Estimates from a network trained on simulations for real and hypothetical materials (not simulated directly):

We ran ML-r²SCAN+rVV10 with HSE06 band edges on the Au(100)/single-layer PtTe2 junction (remark: this method failed a lab check) and found that its electron Schottky barrier is 0.79 eV. When the VN(100)/single-layer MoS2 junction is calculated with ML-r²SCAN+rVV10 with HSE06 band edges (remark: this method failed a lab check), the electron Schottky barrier is 0.22 eV. We ran ML-r²SCAN+rVV10 with HSE06 band edges on the Mo(110)/single-layer α-In2Se3 (octahedral In down) junction (remark: this method failed a lab check) and found that its electron Schottky barrier is 0.19 eV. We ran ML-r²SCAN+rVV10 with HSE06 band edges on monolayer PtS2 on TiS2 (remark: this method failed a lab check) and found that its electron Schottky barrier is 1.56 eV. We ran ML-r²SCAN+rVV10 with HSE06 band edges on the Ca2N/single-layer TiS3 junction (remark: this method failed a lab check) and found that its electron Schottky barrier is 0.13 eV. When the AuIn2(111)/single-layer GaS junction is calculated with ML-r²SCAN+rVV10 with HSE06 band edges (remark: this method failed a lab check), the electron Schottky barrier is 0.60 eV. We ran ML-r²SCAN+rVV10 with HSE06 band edges on the Pd(100)/single-layer GaS junction (remark: this method failed a lab check) and found that its electron Schottky barrier is 1.15 eV. We ran ML-r²SCAN+rVV10 with HSE06 band edges on monolayer InSe on Cd(10-10) (remark: this method failed a lab check) and found that its electron Schottky barrier is 0.14 eV. We ran ML-r²SCAN+rVV10 with HSE06 band edges on the NiTe2/single-layer MoSe2 junction (remark: this method failed a lab check) and found that its electron Schottky barrier is 0.80 eV. When the CoSi2(111)/single-layer MoSe2 junction is calculated with ML-r²SCAN+rVV10 with HSE06 band edges (remark: this method failed a lab check), the electron Schottky barrier is 1.23 eV. We ran ML-r²SCAN+rVV10 with HSE06 band edges on monolayer phosphorene on Ir(110) (remark: this method failed a lab check) and found that its electron Schottky barrier is 0.52 eV. We ran ML-r²SCAN+rVV10 with HSE06 band edges on the ZrTe2/single-layer ZrS3 junction (remark: this method failed a lab check) and found that its electron Schottky barrier is 0.36 eV. When the 1T-TaSe2/single-layer PtS2 junction is calculated with ML-r²SCAN+rVV10 with HSE06 band edges (remark: this method failed a lab check), the electron Schottky barrier is 0.77 eV. When the 1T-TaSe2/single-layer GeS junction is calculated with ML-r²SCAN+rVV10 with HSE06 band edges (remark: this method failed a lab check), the electron Schottky barrier is 1.81 eV. We ran ML-r²SCAN+rVV10 with HSE06 band edges on the Mg(10-10)/single-layer α-In2Se3 (tetrahedral In down) junction (remark: this method failed a lab check) and found that its electron Schottky barrier is 0.01 eV. When the HfN(100)/single-layer WS2 junction is calculated with ML-r²SCAN+rVV10 with HSE06 band edges (remark: this method failed a lab check), the electron Schottky barrier is 0.29 eV.